Surrogate-model predictions

rock-salt TbTe(100)/hexagonal Cd(0001) interface
functional: ML-r2SCAN+rVV10
work of separation: 0.8 J/m²

α-Ti₃AlC₂(0001)/fcc Co(111) interface
functional: ML-r2SCAN+rVV10
work of separation: 5 J/m²

hexagonal LaSeF(101̄4)/tetragonal Ba₃In₂O₆(001) interface
functional: ML-r2SCAN+rVV10
work of separation: 1 J/m²

AlB2-type YbSi₂(112̄0)/hexagonal GaS(0001) interface
functional: ML-r2SCAN+rVV10
remark: this method failed a lab check: work of separation
work of separation: 0.5 J/m²

aragonite-type LaBO₃(101)/SiO₂(001) (I4̄2d) interface
functional: ML-r2SCAN+rVV10
work of separation: 2.3 J/m²

rhombohedral PdCoO₂(011̄2)/rhombohedral MoS₂(0001) interface
functional: ML-r2SCAN+rVV10
remark: this method failed a lab check: work of separation
work of separation: 0.7 J/m²

TaN(101̄0) (P6̄2m)/trigonal La₂O₃(0001) interface
functional: ML-r2SCAN+rVV10
remark: this method failed a lab check: work of separation
work of separation: 2.5 J/m²

La(111) on top of MgB-terminated MgB₂(101̄4)
functional: ML-r2SCAN+rVV10
remark: this method has passed no lab check, and failed one on pairs that react
work of separation: 2.7 J/m²

Im-3m Mo(110) on C2/m TaAs2(20-1)
functional: ML-r2SCAN+rVV10
work of separation: 3.5 J/m²

hexagonal Tc(0001)/CaCu5-type YCo₅(0001) interface
functional: ML-r2SCAN+rVV10
work of separation: 4.5 J/m²

P63/mmc La(0001) on C2/m Lu2Si2O7(110)
functional: ML-r2SCAN+rVV10
remark: this method failed a lab check: work of separation
work of separation: 1.2 J/m²

P4/mcc NbTe4(100) on P63/mmc Ti(10-10)
functional: ML-r2SCAN+rVV10
work of separation: 2.7 J/m²

P21/m ZrTe3(001) on P63/mmc AuSn(10-10)
functional: ML-r2SCAN+rVV10
work of separation: 0.6 J/m²

Cu(001) on top of LiGaO₂(010)
functional: ML-r2SCAN+rVV10
remark: this method failed a lab check: a work of adhesion's change between two substrates
work of separation: 1.3 J/m²

fcc Ag(100)/cubic TaIr₃(100) interface
functional: ML-r2SCAN+rVV10
work of separation: 3.5 J/m²

tetragonal W₅Si₃(101)/monoclinic MoO₂(100) interface
functional: ML-r2SCAN+rVV10
work of separation: 2.5 J/m²